Properties predicted by machine learning for real and hypothetical materials.

We ran ML-HSE on C8H8N2Se (space group P21/c) and found that its estimated band gap is 3.39 eV.
When KLiSe2O7 (space group P-1) is calculated with ML-HSE, the estimated band gap is 5.48 eV.
When Zr2ON2 (space group C2/m) is calculated with ML-HSE, the estimated band gap is 2.75 eV.
We ran ML-HSE on Hg2Be2TeS3 (space group Cm) and found that its estimated band gap is 1.69 eV.
We ran ML-HSE on ScMn3PbSeS2 (space group P-3m1) and found that its estimated band gap is 0.43 eV.
We ran ML-DD-RSH-CAM with spin-orbit coupling on In2(CN2)3 (space group R-3c) and found that its estimated band gap is 4.73 eV.
When SrScF5 (space group C2/c) is calculated with ML-HSE, the estimated band gap is 8.98 eV.
We ran ML-HSE on Ca2BiInO6 (space group Pn-3) and found that its estimated band gap is 2.67 eV.
We ran ML-HSE on Sr2Ta4ZnSiS12 (space group Pc) and found that its estimated band gap is 0.77 eV.
When La2Zr7GePt2O21 (space group P1) is calculated with ML-HSE, the estimated band gap is 3.12 eV.
We ran ML-HSE on ZnB2SiN4 (space group Pmn21) and found that its estimated band gap is 5.64 eV.
We ran ML-GW (G0W0 from r2SCAN) on RaCu2SnS4 (space group Cmmm) and found that its estimated band gap is 1.13 eV.
We ran ML-HSE on Li2Cu2TiS4 (space group I-42m) and found that its estimated band gap is 2.62 eV.
We ran ML-HSE on CsLaS2 (space group R-3m) and found that its estimated band gap is 3.30 eV.
When Al5As3S3 (space group I212121) is calculated with ML-DD-RSH-CAM with spin-orbit coupling, the estimated band gap is 2.66 eV.
We ran ML-HSE on BaLaTiTaO4N2 (space group P21) and found that its estimated band gap is 2.47 eV.
We ran ML-HSE on SrLaF5 (space group C2/c) and found that its estimated band gap is 9.32 eV.
We ran ML-HSE on La2Ir4GaP3 (space group P-4m2) and found that its estimated band gap is 0.00 eV.
We ran ML-HSE on MnUFe4 (space group P2/m) and found that its estimated band gap is 0.00 eV.
When Eu3Mg2Ni6Hg4Mo5 (space group P63/mmc) is calculated with ML-HSE, the estimated band gap is 0.00 eV.
When PbSeF6 (space group R-3m) is calculated with ML-HSE, the estimated band gap is 5.01 eV.
We ran ML-HSE on Y7SnS5 (space group Cmcm) and found that its estimated band gap is 0.00 eV.
When Li2HPO3·H2O (space group P21/c) is calculated with ML-HSE, the estimated band gap is 8.02 eV.
We ran ML-HSE on Sr2PtI2 (space group P-3m1) and found that its estimated band gap is 2.27 eV.
We ran ML-HSE on VGe3O8 (space group R-3m) and found that its estimated band gap is 3.14 eV.
When Ti2NbMoIrRh2 (space group P3m1) is calculated with ML-HSE, the estimated band gap is 0.00 eV.
When Ca5RaS6 (space group P-3m1) is calculated with ML-HSE06+D3, the estimated band gap is 3.17 eV.
When IrSbXeF12 (space group Cc) is calculated with ML-HSE, the estimated band gap is 2.35 eV.
When CdHgHf7O16 (space group R3) is calculated with ML-PBE0, the estimated band gap is 4.80 eV.
When RhAuF6 (space group R-3) is calculated with ML-GW (G0W0 from r2SCAN), the estimated band gap is 1.16 eV.
When Ga2Si3O9 (space group P1) is calculated with ML-HSE, the estimated band gap is 5.99 eV.
When Y6LiS4 (space group Cmcm) is calculated with ML-HSE, the estimated band gap is 0.00 eV.